Formula & Symmetry & Case & Method & Surface energy [J/m2] \\
\hline
(103) Ti2Pt3Ag surface & No. 123 & - & ML-r2SCAN & 1.67 \\
K3MoN3 & C2/m & (110) surface & ML-r2SCAN & 0.42 \\
(011) K2BaSe2 surface & No. 14 & - & ML-r²SCAN+rVV10 & 0.36 \\
(110) Ge4RhGa8 surface & No. 123 & - & ML-r2SCAN & 0.64 \\